ML estimates for known or invented materials (not calculations):

With ML-DFT-r2SCAN, we obtain for Ti9Be3AsP [Pm-3] a plasma frequency ω_p of 2.1 eV.
With ML-DFT-r2SCAN, we obtain for ScHf3Ni12 [Pbcn] a plasma frequency ω_p of 2.7 eV.
With ML-DFT-r2SCAN, we obtain for MgMnPt4In2 [C2/m] a plasma frequency ω_p of 5.6 eV.
Calculations on V2Zn5CrNi2Ir2 [Cm] with ML-DFT-r2SCAN yield a plasma frequency ω_p of 2.1 eV.
With ML-DFT-r2SCAN, we obtain for ZrTiSi2 [Immm] a plasma frequency ω_p of 2.8 eV.
With ML-DFT-r2SCAN, we obtain for MgSc2NbAu8 [R3m] a plasma frequency ω_p of 3.3 eV.
With ML-DFT-r2SCAN, we obtain for TiAl6Ga2 [R-3m] a plasma frequency ω_p of 5.2 eV.
Calculations on Mn2Zn6Ga3Rh [P4/mmm] with ML-DFT-r2SCAN yield a plasma frequency ω_p of 4.4 eV.
Calculations on Y2PtAgBi4 [Amm2] with ML-DFT-r2SCAN yield a plasma frequency ω_p of 3.9 eV.
Calculations on ZrTa4Ge2 [P42/mnm] with ML-DFT-r2SCAN yield a plasma frequency ω_p of 3.1 eV.
With ML-DFT-r2SCAN, we obtain for HfAg3Zn12 [P4/mmm] a plasma frequency ω_p of 5.8 eV.
Calculations on MgRu2In [P4/mmm] with ML-DFT-r2SCAN yield a plasma frequency ω_p of 5.6 eV.
With ML-DFT-r2SCAN, we obtain for LaMg6Ag6 [Immm] a plasma frequency ω_p of 4.2 eV.
Calculations on Nb12In3Sb [Pmmm] with ML-DFT-r2SCAN yield a plasma frequency ω_p of 3.0 eV.
With ML-DFT-r2SCAN, we obtain for MnFeGe [Pnma] a plasma frequency ω_p of 3.8 eV.
With ML-DFT-r2SCAN, we obtain for La12ScCu2Ir7Pt2 [Pmm2] a plasma frequency ω_p of 2.9 eV.
Calculations on ReAuBi6 [C2/m] with ML-r2SCAN+rVV10 yield a plasma frequency ω_p of 2.2 eV.
Calculations on Hf7Be4Al7Fe7Mo [P4/mmm] with ML-DFT-r2SCAN yield a plasma frequency ω_p of 2.1 eV.
Calculations on BaTi30Tc28 [P4/mmm] with ML-DFT-r2SCAN yield a plasma frequency ω_p of 4.7 eV.
Calculations on KSr2InBi2Pt3 [P-4m2] with ML-r2SCAN+rVV10 yield a plasma frequency ω_p of 3.5 eV.
Calculations on Tl3Ga4BiAu20 [P4/mmm] with ML-DFT-r2SCAN yield a plasma frequency ω_p of 4.9 eV.
Calculations on ZrMn4Fe8 [I4/mmm] with ML-DFT-r2SCAN yield a plasma frequency ω_p of 2.5 eV.
Calculations on La5Ir2Sb [I4/mcm] with ML-DFT-r2SCAN yield a plasma frequency ω_p of 2.1 eV.
With ML-r2SCAN+rVV10, we obtain for NiNb2Te6 [C2/m] a plasma frequency ω_p of 2.1 eV.